Output of a DFT surrogate for materials that may not exist.

ML-r2SCAN meta-GGA run on Al2Fe4O9 in P21/c finished: vibrational zero-point energy = 75 meV per atom
ML-r2SCAN meta-GGA run on SrNi12Cr6 in R-3m finished: vibrational zero-point energy = 36.3 meV per atom
ML-r2SCAN meta-GGA run on ordered Sr13Hf2.5Zr0.5TiO21 in P-1 finished: vibrational zero-point energy = 51.1 meV per atom
ML-r2SCAN+U run on AlCrLa2O6 in R3 finished: vibrational zero-point energy = 65.6 meV per atom
ML-r2SCAN meta-GGA run on Cl5FRb2V in I4mm finished: vibrational zero-point energy = 30.4 meV per atom
ML-r2SCAN meta-GGA run on Cu3FInO4 in P-43m finished: vibrational zero-point energy = 57.8 meV per atom
ML-r2SCAN meta-GGA run on MgO24S6Sn3 in R3 finished: vibrational zero-point energy = 95 meV per atom
ML-r2SCAN+U run on ordered Sr1.5Ca1.5V3Co2O12 in P-1 finished: vibrational zero-point energy = 65.2 meV per atom
ML-r2SCAN meta-GGA run on BaCuO6Pb in P312 finished: vibrational zero-point energy = 58.2 meV per atom
ML-r2SCAN+rVV10 run on Al2Br8Ge in C2/m finished: vibrational zero-point energy = 26.3 meV per atom
ML-r2SCAN+U run on Co2H3O9P3Pb in Cm finished: vibrational zero-point energy = 113 meV per atom
ML-r2SCAN meta-GGA run on ordered Mg0.5Zn0.5SiP2 in I-4 finished: vibrational zero-point energy = 54.1 meV per atom